Surrogate-model predictions for known or invented materials (not simulated directly):

[ML-r²SCAN] Ni3Sn4 on ZnS(001): interface energy = 1.0 J/m²
[ML-r²SCAN] c-BN (001) contacted by PdZn: interface energy = 5.1 J/m²
[ML-r²SCAN] InAs (001) contacted by CuGa2: interface energy = 0.6 J/m²
[ML-r²SCAN] LaGa2 on Cd2SeTe(001): interface energy = -0.7 J/m²
[ML-r²SCAN] H-terminated diamond (111) contacted by NiZn: interface energy = 0.2 J/m²
[ML-r²SCAN] AlP (110) contacted by NiSb: interface energy = 1.1 J/m²
[ML-r²SCAN] AlN (0001) contacted by HfPd3: interface energy = 2.2 J/m²
[ML-r²SCAN] BP (001) contacted by NiP: interface energy = 1.3 J/m²
[ML-r²SCAN] ZnS (001) contacted by La4Rh3: interface energy = -1.9 J/m²
[ML-r²SCAN] GaSb (001) contacted by Zn: interface energy = 0.6 J/m²
[ML-r²SCAN] Si (001) contacted by HfRu, with interfacial Hf: interface energy = 0.7 J/m²
[ML-r²SCAN] AlAs (001) contacted by NiGe: interface energy = 1.2 J/m²
[ML-r²SCAN] ZrC on GaSb(001): interface energy = 0.7 J/m²
[ML-r²SCAN] ZnO (0001) contacted by TiRh3: interface energy = -0.5 J/m²
[ML-r²SCAN] BP (001) contacted by Mg2Er: interface energy = 0.0 J/m²
[ML-r²SCAN] GaAs (001) contacted by Zr3Ir: interface energy = -0.4 J/m²